Predictions of a model fitted to DFT

CuInTe2(001) [I-42d]/LiF(100) [Fm-3m] junction / ML-r2SCAN+rVV10 with HSE06 band edges / VBM of CuInTe2 relative to LiF: 3.79 eV
trigonal Mg16Al4Cu2Pb [P-3m1] / ML-r2SCAN / Drude plasma frequency: 4.59 eV
trigonal MgZn7O8 [P3m1], hydrogen at an interstitial site (H_i) / ML-DD-RSH-CAM (remark: further charges may be stable) / (1+/0) defect level above the top of the valence band: 4.20 eV
a-Y2O3-ZrO2-HfO2 (35 mol% HfO2 and 25 mol% Y2O3, balance ZrO2) / ML-r2SCAN+rVV10 (remark: a learned potential made the glass) / energy of formation ΔEf: -3.77 eV per atom